Surrogate-model predictions

[ML-r²SCAN+rVV10] Pm-3m CoAl(110) on Fm-3m Rb2SnCl6(110) (remark: this method failed a lab check: work of separation): ideal work of separation (W_sep) = 0.8 J m⁻²
[ML-r²SCAN+rVV10] film of rhombohedral SrNiF6(11-20) on B1 MgO(100): ideal work of separation (W_sep) = 1 J m⁻²
[ML-r²SCAN+rVV10] Ir(001)/fluorite-structured CaF2(110) stack (remark: this method failed a lab check: a work of adhesion's change between two substrates): separation work = 0.6 J m⁻²
[ML-r²SCAN+rVV10] I41md NbAs(001) on Fm-3m HfN(100): ideal work of separation (W_sep) = 2.6 J m⁻²
[ML-r²SCAN+rVV10] Bi(0001)/β-NaFeO2-structured LiGaO2(010) stack (remark: this method failed a lab check: a work of adhesion's change between two substrates): separation work = 0.4 J m⁻²
[ML-r²SCAN+rVV10] film of antifluorite Ir2P(100) on trigonal BaSb2O6(10-12) (remark: this method failed a lab check: work of separation): ideal work of separation (W_sep) = 1.7 J m⁻²
[ML-r²SCAN+rVV10] P-6m2 TaN(10-10) on Fm-3m Pd(100): ideal work of separation (W_sep) = 2.6 J m⁻²
[ML-r²SCAN+rVV10] film of tetragonal TmOI(001) on trigonal CaZn2P2(10-11): ideal work of separation (W_sep) = 0.4 J m⁻²
[ML-r²SCAN+rVV10] Cmcm Zr3AlN(001) on P63mc MoN(11-20): ideal work of separation (W_sep) = 3.8 J m⁻²
[ML-r²SCAN+rVV10] film of body-centered cubic Nb(111) on trigonal CaI2(0001) (remark: this method failed a lab check: work of separation): ideal work of separation (W_sep) = 0.7 J m⁻²
[ML-r²SCAN+rVV10] In(101) on IrO2(100) (rutile structure) (remark: this method has passed no lab check, and failed one on pairs that react): separation work = 2.5 J m⁻²
[ML-r²SCAN+rVV10] film of cubic LaRu2(110) on rhombohedral Bi(01-12): ideal work of separation (W_sep) = 2.3 J m⁻²
[ML-r²SCAN+rVV10] film of trigonal CaMg2Bi2(0001) on SnSe(100) (Pnma): ideal work of separation (W_sep) = 0.6 J m⁻²
[ML-r²SCAN+rVV10] film of hexagonal Ta3AlC2(0001) on orthorhombic CaTiO3(100) (remark: this method failed a lab check: work of separation): ideal work of separation (W_sep) = 2.6 J m⁻²
[ML-r²SCAN+rVV10] Pm-3m CoAl(100) on R-3m RbYS2(11-20) (remark: this method failed a lab check: work of separation): ideal work of separation (W_sep) = 1.9 J m⁻²
[ML-r²SCAN+rVV10] film of cubic Rb2O(111) on tetragonal LaCuOSe(101): ideal work of separation (W_sep) = 1.1 J m⁻²
[ML-r²SCAN+rVV10] film of 3C-Ag(110) on cubic HfRu(110): ideal work of separation (W_sep) = 2.9 J m⁻²
[ML-r²SCAN+rVV10] film of trigonal SiTe2(01-11) on cubic TiRu(100): ideal work of separation (W_sep) = 3.7 J m⁻²
[ML-r²SCAN+rVV10] film of tetragonal MoSi2(001) on cubic antiperovskite Na3OCl(100) (remark: this method failed a lab check: work of separation): ideal work of separation (W_sep) = 2.6 J m⁻²
[ML-r²SCAN+rVV10] Fm-3m LaH2(111) on I-42d SiO2(110) (remark: this method failed a lab check: work of separation): ideal work of separation (W_sep) = 2.1 J m⁻²
[ML-r²SCAN+rVV10] film of antifluorite Rh2P(110) on Mn5Si3-type Ti5Si3(10-11): ideal work of separation (W_sep) = 3.9 J m⁻²
[ML-r²SCAN+rVV10] film of tetragonal SrS2(112) on tetragonal AlInAs2(100) [zincblende (110)]: ideal work of separation (W_sep) = 1.2 J m⁻²
[ML-r²SCAN+rVV10] R-3m RbSmSe2(10-14) on P-3m1 Cs2PtC2(10-10): ideal work of separation (W_sep) = 0.3 J m⁻²
[ML-r²SCAN+rVV10] film of cubic TaIr3(111) on oP10-CrB4(001): ideal work of separation (W_sep) = 5.1 J m⁻²